AgPd₂Sr in P4/mmm; ML-r2SCAN meta-GGA; T_D 237 K
GaCo₄Mn₃ in I4/mmm; ML-r2SCAN meta-GGA; largest phonon DOS gap 0 1/cm
HgSeCl in C2/m; ML-r²SCAN+rVV10 shifted to the HSE06 gap; E_onset (direct absorption, α = 1/μm) 2.37 eV
TlCs₂P in Imm2, Tl vacancy (V_Tl), in the growth limit that most favours this defect; ML-r²SCAN with HSE06 band edges (remark: further charges may be stable); defect formation energy at the valence band maximum (q = +2) 0.56 eV
LaCaSi₄N₇ in P6₃mc; ML-r²SCAN shifted to the HSE06 gap; E_onset (direct absorption, α = 10/μm) 5.19 eV
Sn₇Co₃₁MoSb₁₆Te₈Se in Cm; ML-r²SCAN+rVV10; cell volume per atom 17.9 Å³ per atom
silver tetrafluoroaurate (AgAuF₄) in P2₁/c; ML-r2SCAN meta-GGA; dE_g/dP -60 meV/GPa
AlGa₄Zn₃Ca₂ in P4̄m2; ML-r2SCAN meta-GGA; min. plasma freq. 3.75 eV